Machine-learning estimates, not calculations

compound  functional  work of separation [J/m²]
tetragonal InGaP2(100) [zincblende (110)] on an orthorhombic Sb2Se3(101) substrate  estimated r²SCAN+rVV10  0.7